Output of a DFT surrogate for possibly hypothetical materials (not simulated directly)

[ML-DFT (r2SCAN)] Ti2Co15Ge4W3 (C2/c): bulk modulus = 219 GPa
[ML-r2SCAN with HSE06 band edges] CdSe(10-10)–Er5Si3 interface (remark: this method failed a lab check; 4f levels left out): electron barrier = -0.36 eV
[ML-r2SCAN+rVV10] CoAl2Se4 (Fd-3m), (111) slab, from the bulk band edges: ionization energy = 6.29 eV
[ML-hybrid DFT (HSE06)] non-crystalline As12Se40Si48 (remark: a learned potential made the glass): estimated gap without tail states = 2.30 eV
[ML-DFT (r2SCAN)] PdAg2Zn9 (P-1), (01-1) slab: work function = 4.50 eV
[ML-DFT (r2SCAN)] Ba7LuAl16O32 (P1): electronic permittivity by r2SCAN = 3.33
[ML-r2SCAN+rVV10 with HSE06 band edges] antiperovskite Na3OI, I-on-O antisite defect, at the allowed chemical potentials that minimize its formation energy (remark: further charges may be stable): formation energy with Fermi level in mid gap = 1.95 eV
[ML-r2SCAN+rVV10 with HSE06 band edges] Fm-3m PbSe(100) on P63/mmc Na3P(10-10), fit 2: valence offset (film less substrate) = 0.06 eV
[ML-r2SCAN+rVV10] non-crystalline SnO2-In2O3-WO3 (13.5 mol% WO3 and 12.4 mol% In2O3, balance SnO2) (remark: a learned potential made the glass): density = 6.69 g/cm³
[ML-DFT (r2SCAN)] amorphous SiO2/HfO2 with an oxide layer of 50% Eu and 50% P (remark: a learned potential made the glass; this method failed a lab check; the HfO2 is largely crystalline): threshold shift = -0.412 V
[ML-r2SCAN+U] La2CoZr3O10 (P-1): shear modulus = 64 GPa
[ML-HSE06+SOC] In0.4375Ga0.5625As0.5625P0.4375/GaAs0.4375P0.5625 on GaAs(001) (remark: this method failed a lab check): hole barrier from the first layer into the second = 0.07 eV
[ML-r2SCAN+rVV10 with HSE06 band edges] C(110) (Fd-3m) with a VH2(111) (Fm-3m) overlayer, lattice match 2 (remark: this method failed a lab check): electron barrier = 4.29 eV
[an ML model of a dielectric-dependent hybrid+SOC] LaAlO3–CaTi0.75Ge0.25O3 heterointerface (substrate: LaGaO3(001)) (remark: this method failed a lab check): hole barrier from the first layer into the second = 0.04 eV
[ML-r2SCAN+rVV10] Be2SnGeP4 (I-4): shear modulus = 62 GPa
[ML-r2SCAN with hybrid band edges] amorphous Hf0.8Si0.2O2 on 4H-SiC (remark: a learned potential made the glass; this method failed a lab check): electron barrier = 1.24 eV
[ML-r2SCAN+rVV10 with HSE06 band edges] 1L-ZrS2 contacted by ZrSiTe (remark: this method failed a lab check): electron barrier = 0.29 eV
[ML-r2SCAN+rVV10] P4/mbm Mo3B2(100) on F-43m ZnSe(110) (remark: this method failed a lab check): work of separation = 2.13 J/m²
[ML-r2SCAN+rVV10] Nb(110) on NiSi(011) (MnP structure) (remark: this method failed a lab check): work of separation = 3.99 J/m²
[an ML model of the study of adsorption in HSE06 (starting from r2SCAN's structures)] A-type Sc2O3, (01-13) slab: adsorption energy of C by HSE06 = 4.80 eV
[ML-r2SCAN+rVV10] KLiSnSe2 (C2/m): formation energy = -1.03 eV/atom
[ML-DFT (r2SCAN)] Zr5Au3S (P63/mcm), (11-22) surface: work function = 3.78 eV
[ML-hybrid DFT (HSE06)] MgGeO2S (P4mm), (100) surface, from the bulk band edges: ionization energy = 7.60 eV
[ML-DFT (r2SCAN)] HfZr3Nb8Te24 (I4/mmm): formation energy = -0.66 eV/atom
[ML-r2SCAN+rVV10] ScAlCr2SeS5 (Pmc21), temperature: 300: mean lattice thermal conductivity with one isotope of each element at 300 K by the Boltzmann equation in r2SCAN = 10.5 W/(m K)
[ML-DFT (r2SCAN)] TiNbSi2As2 (P4mm), (001) slab: surface energy = 0.93 J/m2
[ML-DFT (r2SCAN)] Ca6FeIn5 (P2/m): estimated band gap = 0.00 eV
[ML-hybrid DFT (HSE06)] LaGdOS2 (P4/nmm): electronic permittivity = 5.61
[ML-r2SCAN+rVV10] ordered K1.5Na0.5Mo0.5W0.5O4 (P-3m1), (10-11) slab: surface energy = 0.44 J/m2
[ML-r2SCAN and r2SCAN+rVV10] In2Te2S (Imm2): static dielectric constant = 11.9
[ML-r2SCAN+rVV10] K3Sc4SbSe2S7 (P21) (remark: without LO-TO splitting): highest zone-center phonon frequency = 354 cm-1
[ML-r2SCAN+rVV10 on a learned potential's paths] Be2CdTeSe2 (Cmc21), Se migration by the interstitial mechanism, path: the easiest: migration barrier = 0.33 eV